Surrogate-model predictions

According to surrogate r²SCAN+rVV10, P6_3/mmc PtSn(10-10) on P2_13 CoSi(111) has a work of separation per unit area of 2.62 J m⁻².
According to surrogate r²SCAN+rVV10, P-62m Pt2Ge(11-21) on P-6m2 WC(11-20) has a work of separation per unit area of 4.01 J m⁻².
According to surrogate r²SCAN+rVV10, Im-3m V(110) on P-6m2 ZrTe(11-20) has a work of separation per unit area of 2.79 J m⁻².
According to surrogate r²SCAN+rVV10, Pnma Cr3C2(001) on F-43m BeTe(100) (remark: this method failed a lab check: work of separation) has a work of separation per unit area of 2.5 J m⁻².
According to surrogate r²SCAN+rVV10, R-3m Ti8C5(01-12) on P6_3/mmc AlTi4N3(0001) has a work of separation per unit area of 3.91 J m⁻².
According to surrogate r²SCAN+rVV10, I4/mmm MoSi2(001) on Fm-3m RbCl(100) (remark: this method failed a lab check: work of separation) has a work of separation per unit area of 0.39 J m⁻².
According to surrogate r²SCAN+rVV10, R-3c Ni3C(10-14) on Pnnm Pd2B(110) has a work of separation per unit area of 3.62 J m⁻².
According to surrogate r²SCAN+rVV10, Fm-3m YH2(110) on P4/nmm CaHCl(001) (remark: this method failed a lab check: work of separation) has a work of separation per unit area of 0.47 J m⁻².
At the surrogate r²SCAN+rVV10 level, P6_3/mmc PtSn(10-11) on Fm-3m InTe(110) shows a work of separation per unit area of 1.53 J m⁻².
At the surrogate r²SCAN+rVV10 level, Fm-3m SrO(100) on R-3m CuAlO2(01-12) shows a work of separation per unit area of 0.78 J m⁻².
According to surrogate r²SCAN+rVV10, Im-3m Mo(110) on Pm-3m HoTl(111) has a work of separation per unit area of 2.97 J m⁻².
According to surrogate r²SCAN+rVV10, Fd-3m LaRu2(111) on Pm-3m HoRh(111) has a work of separation per unit area of 3.09 J m⁻².
According to surrogate r²SCAN+rVV10, P4/mmm MnPt(101) on P4/mmm NbIr(101) has a work of separation per unit area of 4.44 J m⁻².
At the surrogate r²SCAN+rVV10 level, Pnma Cr3C(010) on P-3m1 Er2O2Se(0001) (remark: this method failed a lab check: work of separation) shows a work of separation per unit area of 2.59 J m⁻².
At the surrogate r²SCAN+rVV10 level, an Os(0001)/ZnWO4(010) (wolframite type) stack (remark: this method failed a lab check: a work of adhesion's change between two substrates) shows an interface separation energy of 1.25 J m⁻².
According to surrogate r²SCAN+rVV10, P6_3/mmc NiSb(10-11) on I4mm BaSrTi2O6(110) [perovskite (100)] (remark: this method failed a lab check: work of separation) has a work of separation per unit area of 1.54 J m⁻².